Source of all values: a machine-learned model estimating the named method's output, not calculations or measurements. Some random noise has been added.

For a germanium–platinum defect pair (Ge_Si–Pt_i) in alpha-quartz O2Si, ML-predicted HSE gives the E_bind (positive = bound) for neutral pair from neutral constituents as about 1.2 eV.
If you need the binding energy (cost of moving the two defects far apart, all species neutral) for a pair of adjacent defects in 1L-MoS2 comprising the S monovacancy and substitutional N on the S site, ML-predicted HSE gives 1.6 eV.
The ML-predicted HSE binding energy of the complex (energy cost of separating the pair) for neutral pair from neutral constituents for the complex formed by a Sc dopant on a Ga site and F at an interstitial site in beta-Ga2O3 (C2/m, #12) is 1.45 eV.
Entry for a missing O atom neighboring interstitial Zn (v_O–Zn_i) in rutile GeO2 (P42/mnm, No. 136): ML-predicted HSE binding energy for neutral pair from neutral constituents (energy released on pairing) = 1.2 eV.
In ML-predicted HSE, the binding energy (positive if they attract) (between neutral defects) associated with a Zn interstitial next to substitutional S on the Te site in ZnTe (F4̄3m, no. 216) is 0.25 eV.
For a system consisting of a vacancy of O next to Ba on In's site in bixbyite In2O3 (Ia-3), the ML-predicted HSE binding energy (positive if they attract) (between neutral defects) is 3.6 eV.
The value we adopt for the ML-predicted HSE binding energy (positive if they attract) (between neutral defects) of Ag on the Sn site neighboring a Sc interstitial (Ag(Sn)–Sc(i)) in cassiterite (SnO2) is 5.1 eV.
According to ML-predicted HSE, the binding energy Eb (energy released on pairing) for neutral defects for a nearest-neighbor Mg_La–Sn_La pair in hexagonal lanthanum oxide (P-3m1, trigonal) equals 3.7 eV.
